Estimates, from a fitted model

# ML-estimated Debye temperature [K]; ML-estimated volume per atom [Å³]; ML-estimated Young's modulus [GPa]
Mn2.394Mg0.266Rh5B2, 365, 12.36, 220
VGaFeCo, 457, 11.99, 230
MoCuP2 [P63/mmc], 452, 14.32, 220
Eu2Pd3Pb5, 152, 24.8, 57
Sr3Ti2Si3O12, 575, 12.13, 170
AgTe2, 167, 27.2, 43
CrCsSe2, 216, 26.3, 62
Rb2Cr2CoS3, 217, 24.1, 39
SrCr2Fe, 260, 20.7, 66
Hf0.47Nb0.53C0.96, 648, 11.68, 490
LaMgCo4, 272, 15.72, 90
SrNi3P, 295, 15.26, 130
Cu1.35Mn0.639Co0.071As0.94, 253, 14.80, 90
YRh3Ni2, 362, 15.29, 200
YbB7H3, 604, 8.35, 170
NdP5, 331, 21.0, 78
NbRh2B2 [Cc], 396, 11.14, 310
ZnNiAsF, 279, 13.92, 90
ZrS0.5N0.7O0.7, 472, 13.88, 200
Ca2PtSi3, 369, 20.7, 130
Fe0.5Cu0.5Ge0.963, 374, 14.05, 160
TmRu2.91Ge0.09, 294, 16.14, 180
Y2Co15.75Ti1.25, 374, 13.25, 150
Ho6CdTe2, 202, 27.8, 80